KMg2Pu2Cl7 (space group P21/c) by ML-r2SCAN+SOC → conduction-band spin splitting Δc 0.0 meV
ZrCs2Cl5F (space group I4mm, no. 107) by ML-r2SCAN+SOC → conduction-band spin splitting Δc 0.0 meV
HBr (space group C2/c, no. 15) by ML-r2SCAN+SOC → conduction-band spin splitting Δc 0.0 meV
ZrLiTlSe3 (space group P2_1/m, no. 11) by ML-r2SCAN+SOC → conduction-band spin splitting Δc 0.0 meV
MgIr2S4 (space group Pnma) by ML-r2SCAN+SOC → conduction-band spin splitting Δc 0.0 meV
Rh2Sr6PCl3 (space group Pnma, no. 62) by ML-r2SCAN+SOC → conduction-band spin splitting Δc 0.0 meV
Ge9H14N4O3 (space group Pc) by ML-r2SCAN+SOC → conduction-band spin splitting Δc 0.3 meV
Ca4DyO10B3 (space group Cm, no. 8) by ML-r2SCAN+SOC → conduction-band spin splitting Δc 0.0 meV
PtAs2S6 (space group R3, no. 146) by ML-r2SCAN+SOC → conduction-band spin splitting Δc 51.3 meV
Y3LaN4 (space group R-3m) by ML-r2SCAN+SOC → conduction-band spin splitting Δc 0.0 meV
BiInI3Ba (space group P1, no. 1) by ML-r2SCAN+SOC → conduction-band spin splitting Δc 55.9 meV
Li4K2Be2O5 (space group C2/m) by ML-r2SCAN+SOC → conduction-band spin splitting Δc 0.0 meV
Nb(AsF6)F4 (space group P-1) by ML-r2SCAN+SOC → conduction-band spin splitting Δc 0.0 meV
Fe2HgO4 (space group Fd-3m, no. 227) by ML-r2SCAN+SOC → conduction-band spin splitting Δc 0.0 meV
SnMg4O5 (space group I4/m, no. 87) by ML-r2SCAN+SOC → conduction-band spin splitting Δc 0.0 meV
Al3Ag4Si3O12Cl (space group P-43n, no. 218) by ML-r2SCAN+SOC → conduction-band spin splitting Δc 0.0 meV
PdGeSe3 (space group C2/m, no. 12) by ML-r2SCAN+SOC → conduction-band spin splitting Δc 0.0 meV
LiKRbAs (space group C2/c, no. 15) by ML-r2SCAN+SOC → conduction-band spin splitting Δc 0.0 meV
CaK6P2Se4F10 (space group P-1, no. 2) by ML-r2SCAN+SOC → conduction-band spin splitting Δc 0.0 meV
CaMg4H10 (space group R-3m, no. 166) by ML-r2SCAN+SOC → conduction-band spin splitting Δc 0.0 meV
ScLuTe3 (space group I4_1md, no. 109) by ML-r2SCAN+SOC → conduction-band spin splitting Δc 0.1 meV
NaPN2 (space group I-42d, no. 122) by ML-r2SCAN+SOC → conduction-band spin splitting Δc 0.0 meV
TiHgTeO6 (space group P312, no. 149) by ML-r2SCAN+SOC → conduction-band spin splitting Δc 0.0 meV
Bi2LaNa3Se6 (space group C2/m, no. 12) by ML-r2SCAN+SOC → conduction-band spin splitting Δc 0.0 meV